compound  space group  system  theory  remark  result
Na8N2Te  I41md  Cr on N's site  ML-HSE06  further charges may be stable  (0/-) thermodynamic transition level below the conduction band edge 0.03 eV
BeCuO$_2$  Pna2$_1$, No. 33  at 300 K  ML-r2SCAN  -  lattice thermal conductivity at a grain size of 100 nm 9.0 W m-1 K-1
Cu$_4$AgZn$_8$  I4/mmm, No. 139  -  ML-r2SCAN  -  largest principal plasma frequency 6.05 eV
VFe8Ga7Se8O48  C2  -  ML-HSE06  -  energy of the lowest non-ferromagnetic order relative to the ferromagnetic state -50 meV per magnetic atom